| Formula | Symmetry | Case | Functional | Remark | Result |
|---|---|---|---|---|---|
| crystalline HfTaN2 on amorphous Al2O3 with 4.5 O/nm² between them | - | - | ML-r2SCAN | a learned potential made the glass; this method failed a lab check | effective work function 4.50 eV |
| YCuS2(010) slab | P2/m, no. 10 | from the bulk band edges | ML-HSE06 | - | ionization energy 5.52 eV |
| film of rhombohedral RbLaS2(10-14) on cubic Mg2Si(111) | - | - | ML-r2SCAN+rVV10 with HSE06 band edges | - | valence offset (film less substrate) -2.70 eV |
| Sb3P2O5F5 | P21/c | - | ML-r2SCAN | - | estimated band gap 4.50 eV |
| TiGeO4 | I41md, no. 109 | V(O) defect, in the growth that favours it most | ML-r2SCAN with HSE06 band edges | further charges may be stable | formation energy with Fermi level in mid gap -0.42 eV |
| AgZnAlSe3 | Cm, no. 8 | - | ML-r2SCAN and r2SCAN+rVV10 | - | static dielectric constant 8.9 |
| VRh6W2 | P-1 | - | ML-HSE06 | - | estimated band gap 0.00 eV |
| MgI2 (magnesium iodide) | P3m1, no. 156 | - | ML-r2SCAN+rVV10 | - | electron effective mass 0.55 electron masses |
| BiMoH14C15O9 | P-1, no. 2 | - | ML-r2SCAN+rVV10 | - | estimated band gap 1.73 eV |
| KClO3 | R3m | - | ML-r2SCAN | - | hole mass 2.84 m_e |
| Rh4ZnAl5(112) slab | P4/mmm, no. 123 | - | ML-r2SCAN | - | work function 4.74 eV |
| AgMg2WO6 | P1 | neutral Mg vacancy, Mg-rich | ML-r2SCAN | - | formation energy 7.20 eV |
| Ta3Ag on amorphous HfO2, interfacial oxygen 4.5 nm⁻² | - | - | ML-r2SCAN | a learned potential made the glass | unrelaxed work of separation 3.01 J/m² |
| Sc4SnB3N2 | R3m, no. 160 | - | ML-r2SCAN | - | estimated band gap 0.00 eV |
| C-doped Rh at 450 K | - | - | ML-r2SCAN | - | free energy of segregation to grain boundaries -0.78 eV |
| fcc gold | - | Ga in dilute solid solution | ML-r2SCAN | - | heat of solution from its element -0.22 eV |